Machine-learning estimates, not calculations

ML-HSE06 gives the 1NN complex of the F-on-O substitution with Re occupying one Si site in alpha-quartz SiO2 in P3221 (remark: shallow levels aren't counted) a thermodynamic -1/-2 level above the valence band of 7.22 eV.

estimated HSE06 predicts that the first-neighbour pair formed by Ca occupying one Al site and Sc at a site normally held by Al in wurtzite AlN (remark: shallow levels aren't counted) has an energy of the 0/-1 transition above the valence band top of 1.08 eV.

estimated HSE06 predicts that a complex of an Al_C substitution and a Li atom at an interstitial site in 4H-SiC (remark: shallow levels aren't counted) has a +2/+1 charge-state transition energy above the VBM of 0.41 eV.

ML-estimated HSE06 predicts that the Br_O substitutional defect next to Zr substituting for Hf in monoclinic HfO2 in P21/c (remark: shallow levels aren't counted) has a position of the -1/-2 level above the VBM of 5.58 eV.

surrogate HSE06 gives a F atom occupying a N site next to Hf substituting for Ga in wurtzite GaN (remark: shallow levels aren't counted) a +3/+1 level relative to the VBM of 1.89 eV.

estimated HSE06 gives a nearest-neighbor pair of lithium replacing an aluminum atom and calcium in place of one aluminum atom in alpha-Al2O3 in R-3c (remark: shallow levels aren't counted) a +1/0 ionization level above the VBM of 0.72 eV.

ML-estimated HSE06 predicts that a Cr interstitial next to a Na atom at an interstitial site in sinoite (Si2N2O) (remark: shallow levels aren't counted) has a location of ε(+2/+1) above the valence band edge of 2.63 eV.

estimated HSE06 predicts that the first-neighbour pair formed by Ca substituting for W and Cl occupying one Se site in bulk 2H-WSe2 (remark: shallow levels aren't counted) has a location of ε(0/-1) above the valence band edge of 0.37 eV.